Surrogate-model predictions

When iodine diffusing interstitially in Cu2O (cuprous oxide) (space group Pn-3m, No. 224) (cuprite, -1 charge state) is calculated with estimated r²SCAN, the migration barrier is 0.33 eV.

We ran ML-HSE on silver replacing boron next to tellurium replacing arsenic (AgB–TeAs) in cubic boron arsenide (space group F-43m, No. 216) and found that its binding energy for (Ag_B-Te_As)′ formed from Ag_B′′ + Te_As• (positive means attraction) is 1.22 eV.

When Sb on Si's site next to Ti on Si's site in 4H-SiC (space group P63mc) is calculated with ML-HSE, the binding energy for (Sb_Si-Ti_Si)× formed from Sb_Si• + Ti_Si′ (positive means attraction) is 0.48 eV.

We ran ML-estimated r²SCAN on Co migration by the interstitial mechanism in ZnO (space group P63mc) (wurtzite, charge +1) and found that its migration barrier is 0.69 eV.

We ran ML-HSE on a substitutional tin atom next to cobalt at an interstitial site (Sn_Ge–Co_i) in Ge (germanium) and found that its binding energy for (Sn_Ge-Co_i)• formed from Sn_Ge× + Co_i• (positive means attraction) is -0.02 eV.

We ran surrogate HSE on cobalt diffusing interstitially in In2O3 (indium oxide) (space group Ia-3, No. 206) (bixbyite, +1 charge state) and found that its migration barrier is 0.84 eV.

When aluminum replacing zirconium next to an oxygen interstitial (Al_Zr–O_i) in monoclinic zirconia (space group P21/c, No. 14) is calculated with surrogate HSE (remark: shallow levels aren't counted), the (1-/0) thermodynamic transition level above the valence band edge is 1.52 eV.

When As on O's site next to P on Si's site in alpha-quartz SiO2 (space group P3221) is calculated with estimated HSE (remark: shallow levels aren't counted), the (1+/2+) thermodynamic transition level above the valence band edge is 1.38 eV.

When a substitutional hydrogen atom next to manganese at an interstitial site (H_Si–Mn_i) in Si (silicon) is calculated with ML-HSE, the binding energy for neutral defects (positive means attraction) is 2.65 eV.

We ran surrogate HSE on interstitial Fe next to interstitial Mn in wurtzite GaN (space group P63mc) and found that its binding energy for (Fe_i-Mn_i)• formed from Fe_i• + Mn_i× (positive means attraction) is 0.72 eV.

We ran ML-predicted HSE on carbon replacing oxygen next to silicon replacing germanium (CO–SiGe) in alpha-quartz germanium dioxide (remark: shallow levels aren't counted) and found that its (2+/3+) thermodynamic transition level above the valence band edge is 0.9 eV.

When Ru migration by the interstitial mechanism in HfO2 (space group Pca21) (polar orthorhombic, charge +4) is calculated with surrogate HSE, the migration barrier is 3.32 eV.

When selenium replacing arsenic next to lithium at an interstitial site (Se_As–Li_i) in GaAs (gallium arsenide) is calculated with ML-HSE (remark: shallow levels aren't counted), the (0/2+) thermodynamic transition level above the valence band edge is 1.2 eV.

When a vacancy on the oxygen sublattice next to iron at an interstitial site (V_O–Fe_i) in anatase titanium dioxide is calculated with surrogate HSE, the binding energy for neutral defects (positive means attraction) is 0.05 eV.

When F on O's site next to Re on Hf's site in HfSiO4 (space group I41/amd) is calculated with ML-estimated HSE (remark: shallow levels aren't counted), the (2+/3+) thermodynamic transition level above the valence band edge is 2.08 eV.

We ran ML-r²SCAN on Sn migration by the vacancy mechanism in ZnSe (space group F-43m) (zinc-blende, on Zn's site, paired with a vacancy of Zn, charge -2) and found that its migration barrier is 1.62 eV.

We ran estimated HSE on Ta on Ga's site next to interstitial O in beta-Ga2O3 (space group C2/m) and found that its binding energy for (Ta_Ga-O_i)•• formed from Ta_Ga•• + O_i× (positive means attraction) is 0.34 eV.

When germanium replacing aluminum next to tungsten replacing aluminum (GeAl–WAl) in θ-alumina (space group C2/m, No. 12) is calculated with surrogate HSE, the binding energy for (Ge_Al-W_Al)• formed from Ge_Al• + W_Al× (positive means attraction) is 0.02 eV.

We ran surrogate HSE on N on P's site next to Na on In's site in zinc-blende InP (space group F-43m) and found that its binding energy for neutral defects (positive means attraction) is 0.71 eV.

When beryllium diffusing interstitially in CaF2 (calcium fluoride) (space group Fm-3m, No. 225) (fluorite-type, +2 charge state) is calculated with ML-HSE, the migration barrier is 1.36 eV.

When boron replacing molybdenum next to tungsten replacing molybdenum (BMo–WMo) in molybdenite (molybdenum disulfide) (space group P63/mmc, No. 194) is calculated with estimated HSE, the binding energy for (B_Mo-W_Mo)′ formed from B_Mo′ + W_Mo× (positive means attraction) is -0.1 eV.

We ran ML-predicted HSE on chlorine replacing nitrogen next to magnesium replacing aluminum (ClN–MgAl) in AlN (aluminum nitride) and found that its binding energy for (Cl_N-Mg_Al)× formed from Cl_N• + Mg_Al′ (positive means attraction) is 1.04 eV.

We ran ML-predicted HSE on copper replacing lanthanum next to copper at an interstitial site (Cu_La–Cu_i) in A-type lanthanum oxide (remark: shallow levels aren't counted) and found that its (0/1+) thermodynamic transition level below the conduction band edge is 3.64 eV.

We ran estimated HSE on a substitutional phosphorus atom next to a substitutional antimony atom (PC–SbC) in C (carbon) (space group Fd-3m, No. 227) (remark: shallow levels aren't counted) and found that its (1-/0) thermodynamic transition level above the valence band edge is 4.9 eV.